Calculated results with some random noise added

## alpha-quartz SiO2, magnesium in place of one silicon atom beside substitutional aluminum on the silicon sublattice
approximate HSE06 results
remark: Al_Si–Mg_Si(-3) may not be converged
binding energy when E_F lies at the conduction band's bottom: -1.96 eV

## polar orthorhombic HfO2, nearest-neighbor pair of nitrogen substituting for oxygen and carbon in place of one oxygen atom
approximate HSE06 results
energy gain upon C_O(+1) + N_O(-1) → C_O–N_O(0): 1.93 eV

## diamond, As substituting for C in the first coordination shell of substitutional As on the C site
approximate HSE06 results
remark: As_C–As_C(0) has rearranged away from the named sites; the host may rearrange around As_C–As_C(0); As_C–As_C(0) may not be converged
neutral binding energy: 1.24 eV

## α-Al2O3 [R-3c], first-neighbour pair formed by Ca at a site normally held by Al and substitutional Ga on the Al site
approximate HSE06 results
remark: some electrons of Ca_Al–Ga_Al(-3) may be the host's own; some electrons of Ga_Al(-2) may be the host's own
fixed-charge binding energy for Ca_Al(-1) + Ga_Al(-2) → Ca_Al–Ga_Al(-3): -0.2 eV

## HfZrO4 [Pc], Al occupying one Zr site next to Si occupying one Hf site, an ordered alloy
approximate HSE06 results
remark: the host may rearrange around Al_Zr–Si_Hf(+2); the host may rearrange around Al_Zr(+1)
binding energy (positive if they attract) (Al_Zr(+1) + Si_Hf(+1) → Al_Zr–Si_Hf(+2)): 0.61 eV

## silicon, Sb on the Si sublattice immediately neighbouring the H interstitial
approximate HSE06 results
equilibrium binding energy at mid-gap: 0.4 eV

## crystalline InGaZnO4, with Ga and Zn ordered in rows, interstitial F next to interstitial F
approximate HSE06 results
remark: F_i can rearrange into a lower defect
binding energy (Fermi level at the conduction band's bottom): 0.85 eV

## wurtzite AlN [P63mc], complex of an extra H atom between lattice sites and the C_N substitutional defect at nearest-neighbour separation
approximate HSE06 results
binding energy (positive if they attract) (C_N(-1) + H_i(+1) → C_N–H_i(0)): 1.93 eV